{"formula": "In15Lu3O35Sr10Y2", "sg": "Pmmm", "xc": "ML-r²SCAN", "bulk elastic modulus [GPa]": 116}
{"formula": "AcFeO6SrTi", "sg": "R3", "xc": "ML-r²SCAN", "bulk elastic modulus [GPa]": 169}